compound & method & remark & result \\
\hline
amorphous Si59Mg26B15 oxynitride with 50% N & ML-r²SCAN & a learned potential made the glass & static relative permittivity 7.6 \\
TaNi2Ga/AlGaSb2(110) & ML-r2SCAN with HSE06 band edges & this method failed a lab check & electron injection barrier 0.34 eV \\